Estimates from a network trained on simulations for known or invented materials

compound; space group; method; result
Mn5Ni4Ge5Rh6; P4/mmm; ML-r2SCAN; plasma frequency 3.42 eV
trigonal Zr8Sc2Ge3N3; #164; ML-r2SCAN; plasma frequency 2.48 eV
rock salt TbP; -; ML-r2SCAN; plasma frequency 1.91 eV
hexagonal LiAuIn; #194; ML-r2SCAN; plasma frequency 7.14 eV
hexagonal Ru6ZnP4; #187; ML-r2SCAN; plasma frequency 3.06 eV
orthorhombic Ba3Mg2In; #65; ML-r2SCAN; plasma frequency 3.04 eV
cubic BaNiIn4; #221; ML-r2SCAN; plasma frequency 3.94 eV
Y2Pt5Zn5; I-43m; ML-r2SCAN; plasma frequency 3.54 eV
Sc3HfIr12; P4/mmm; ML-r2SCAN, from the Fermi surface; mean plasma frequency 5.33 eV
cubic Al3Sn12Mo2Se11; #225; ML-r2SCAN+rVV10; plasma frequency 1.14 eV
monoclinic CaFeAl11; #12; ML-r2SCAN; plasma frequency 4.35 eV
Sc5PdIn4; P4/mmm; ML-r2SCAN; plasma frequency 3.54 eV